Provenance: each value below was estimated by a machine-learned model emulating the named method, and none was calculated or measured. Some random noise has been added.

Modelling a single Cl atom replacing C with a single Te atom replacing C as its nearest neighbour in 4H-SiC with surrogate HSE06, one finds that the neutral-pair binding energy is about -0.23 eV.
Surrogate r2SCAN predicts the segregation energy (final minus initial energy as the dopant leaves the semiconductor interior for the best interface site) for interstitial F at the interface of Ir2Si (Co2Si type) on SiGe(110) (remark: an idealized interface) to be -2.39 eV.
The surrogate HSE06 functional places the interstitial trapping energy for the complex formed when interstitial S joins the TeV complex in germanium (remark: all defects neutral) at about 3.15 eV.
For a pair of adjacent defects in monolayer MoSe2 comprising the Cu adatom and one Ag atom adsorbed on the sheet, the pair binding strength (energy by which the neutral pair lies below its separate neutral constituents) at the surrogate HSE06 level of theory is about 1.48 eV.
